Surrogate-model predictions for known or invented materials (not simulated directly):

ML-r2SCAN gives Ni$_3$Ir (No. 187) an interband ε2 (0.75 eV) of 79.
ML-r2SCAN gives NbWSb4 (C2/m, No. 12) an interband ε2 (0.75 eV) of 18.
ML-r2SCAN predicts that Ti$_2$Zn$_4$Ge$_3$Ir$_6$Pt$_8$ (No. 123) has an interband ε2 (0.75 eV) of 37.
ML-r2SCAN predicts that Ga$_2$Pd$_9$Bi (No. 115) has an interband ε2 (0.75 eV) of 45.
ML-r2SCAN gives Ba$_2$CuSn (No. 123) an interband ε2 (0.75 eV) of 19.
ML-r2SCAN gives Ag$_5$Cu$_6$Al (No. 71) an interband ε2 (0.75 eV) of 29.
ML-r2SCAN predicts that Sc$_2$FeSb$_2$ (No. 127) has an interband ε2 (0.75 eV) of 30.
ML-r2SCAN gives Mg$_4$Ti$_3$Ga$_9$Ag$_2$Ir (No. 134) an interband ε2 (0.75 eV) of 52.